Surrogate-model predictions for materials that may not exist (not simulated directly):

When NaCa3SbO6 (space group R-3c) is calculated with ML-r2SCAN + SOC, the electronic band gap at the r2SCAN+SOC level is 4.16 eV.